Estimated by a model fitted to DFT

We ran surrogate r2SCAN+rVV10 on the cubic Nb<sub>3</sub>Ge(110)/cubic VTc(110) interface and found that its work per unit area to separate the interface into two free surfaces is 4.95 J/m2. When the cubic SnTe(100)/orthorhombic BeO<sub>2</sub>H<sub>2</sub>(001) interface is calculated with surrogate r2SCAN+rVV10, the work per unit area to separate the interface into two free surfaces is 0.44 J/m2.